A fitted model's guesses for real and hypothetical materials (not simulated directly)

| crystal | symmetry | system | functional | result |
|---|---|---|---|---|
| NiUNpO$_6$ | #148 | (10$\bar{1}$0)-oriented surface, from the bulk band edges | ML-DFT-HSE06 | ionisation energy 6.66 eV |
| Sc$_{12}$LaSr$_{15}$Br$_4$ | #139 | - | ML-r2SCAN+rVV10 | predicted bandgap 0.00 eV |
| Al$_4$NiZnO$_8$ | #216 | - | ML-DFT-r2SCAN | optical dielectric constant calculated with r2SCAN 3.44 |
| FeCaP$_2$Se$_6$ | #163 | - | ML-DFT-HSE06 | predicted bandgap 2.50 eV |